## tetragonal PdHg (110) on a cubic GaSb (110) substrate
ML-r2SCAN+rVV10 with HSE06 band edges results
remark: this method failed a lab check
electron barrier: 0.50 eV

## In0.0625Al0.9375Sb/In0.625Al0.375As0.75Sb0.25 on ZnTe(001)
ML-HSE06+SOC results
remark: this method failed a lab check
electron barrier from the first layer into the second: -0.82 eV